Output of a DFT surrogate for real and hypothetical materials (not first-principles results):

* film of CoSn₂ on GaN (101̄0): ML-r2SCAN with HSE06 band edges (remark: this method failed a lab check) n-type SBH 1.2 eV
* monoclinic Bi₂CuTaO₆ (#14): ML-DFT-r2SCAN E_form -1.8 eV per atom
* tetragonal BaTiO₃ (110)/hexagonal BaNiO₃ (101̄0) interface: ML-r2SCAN+rVV10 with HSE06 band edges valence-band offset (BaTiO₃ minus BaNiO₃) 0.0 eV
* SrHgZn(PO4)2 (P-1): ML-DFT-r2SCAN predicted E_gap 2.9 eV
* R-3 CaPdF6(12-32) on F-43m InP(100): ML-r2SCAN+rVV10 with HSE06 band edges valence-band offset (CaPdF₆ minus InP) -3.3 eV
* tetragonal Ir₅Ge₇ (#107): ML-DFT-r2SCAN plasma energy ħω_p (r2SCAN) 2.7 eV
* LaNb on amorphous ZrO2: ML-DFT-r2SCAN (remark: a learned potential made the glass; this method failed a lab check) eWF 3.6 eV
* tetragonal Ba₃La₉Ga₂CO₅ (#115): ML-DFT-HSE06 predicted E_gap 0.0 eV